As6 Be3 Lu6 Sb3 Sc1 (R-3) was studied in ML-r2SCAN+rVV10 and r2SCAN, where its C13 equals 44 GPa.
Ba1 Mg1 O2 W1 (P1) was studied in ML-r2SCAN, where its C13 equals 60 GPa.
Within ML-r2SCAN, Mg3AuTi (Cmcm) is found to have a C13 of 43 GPa.
MgHf4Rh5 (P4/mmm) was studied in ML-r2SCAN, where its C13 equals 139 GPa.
Within ML-r2SCAN, Ni9 Pt3 Ta4 (P-6) is found to have a C13 of 174 GPa.
Within ML-r2SCAN+rVV10 and r2SCAN, In1 Se6 Y3 (Cmc21) is found to have a C13 of 37 GPa.
Ga1 Hf1 Sn2 (P4/mmm) was studied in ML-r2SCAN, where its C13 equals 65 GPa.
Within ML-r2SCAN, U2GeB2MoP2 (Pnma) is found to have a C13 of 79 GPa.